Machine-learning estimates for real and hypothetical materials (not first-principles results).

crystal, symmetry, system, theory, remark, result
Y4Cu3Pt3, I4/mmm, "neutral Pt vacancy, Pt-rich", ML-r2SCAN, -, defect formation energy 2.37 eV
SrCaAuBi (100), F-43m, from the bulk band edges, ML-HSE06, -, ionization potential 3.28 eV
a-Al32.7La3.9Si2.8O60.6, -, -, ML-r2SCAN, a learned potential made the glass, estimated gap with tail states 4.16 eV
RbBiSeS, C2/m, -, ML-r2SCAN+rVV10, -, energy of formation -0.89 eV per atom
C32H40N2S2, P-1, -, ML-r2SCAN+rVV10, -, hole mass 7.3 m_e
W3La gate electrode on amorphous ZrO2, -, -, ML-r2SCAN, a learned potential made the glass, unrelaxed work of separation 3.01 J/m²
PdZr6N4, Cmcm, -, ML-r2SCAN, -, bulk modulus 209 GPa
a-Al36.8B2.4Ti1.2O56N3.6, -, -, ML-r2SCAN+rVV10, a learned potential made the glass, density 3.14 g/cm³
"amorphous zirconium-silicon-nitrogen-hydrogen (51 at.% Zr, 14 at.% Si, 15 at.% N and 20 at.% H, 2.920 g/cc)", -, -, ML-r2SCAN+rVV10, a learned potential made the glass, Young's modulus 186 GPa
half-Heusler GdPdBi (110), -, from the bulk band edges, ML-HSE06, -, ionization potential 3.63 eV
"amorphous germanium-arsenic-antimony-selenium (10 at.% Ge, 31 at.% As, 44 at.% Sb and 15 at.% Se)", -, -, ML-r2SCAN+D3, a learned potential made the glass, estimated gap without tail states 1.09 eV
CaTe2F10, C2/c, v(Ca), ML-HSE06, further charges may be stable, transition level above valence band (+1/0) 0.90 eV
Ta2GeTe6 (31-2), C2/m, -, ML-r2SCAN+D4, -, surface energy 0.18 J/m²
bilayer TiNbS4, -, -, ML-r2SCAN+rVV10, this method failed a lab check, work of separation 0.349 J/m²
Mg4CdTe5, I-4, "tellurium hopping between interstitial positions, ion charge: -2, path: the easiest", ML-r2SCAN+rVV10 on a learned potential's paths, -, migration barrier 0.27 eV
KLiMgSiS4, I-4, temperature: 300, ML-r2SCAN+rVV10, -, mean lattice thermal conductivity with one isotope of each element at 300 K by the Boltzmann equation in r2SCAN 2.96 W/(m K)
a-Al24B17.4O51.6N7, -, -, ML-r2SCAN+rVV10, a learned potential made the glass, formation energy -2.68 eV/atom
amorphous Sb19Ag26S31Se24, -, -, ML-r2SCAN+rVV10, a learned potential made the glass, density 5.52 g/cm³
amorphous Ni97Zr3 oxynitride with 23% N, -, -, ML-r2SCAN with HSE06's shift, a learned potential made the glass; this method failed a lab check, estimated Tauc gap 3.21 eV
a-Ti20.7Sn6.2P5.5O67.6, -, -, ML-r2SCAN+rVV10, a learned potential made the glass, Young's modulus 99 GPa
Sc6NiTe2, P-62m, -, "ML-r2SCAN, quasi-harmonic to first order", -, mean linear thermal expansion at 300 K by r2SCAN 13.6 10⁻⁶/K
film of ZrB2(10-11) on Lu2O3(110), -, -, ML-r2SCAN+rVV10 with HSE06 band edges, this method failed a lab check, electron barrier 1.70 eV
CuAu(101) on top of ZrO2(100) (polar orthorhombic hafnia structure), -, -, ML-r2SCAN+rVV10 with HSE06 band edges, -, electron barrier 1.53 eV
"crystalline Ta3NbN4 gate electrode on amorphous HfO2, with 7 interfacial O atoms per nm²", -, -, ML-r2SCAN, a learned potential made the glass, unrelaxed work of separation 4.40 J/m²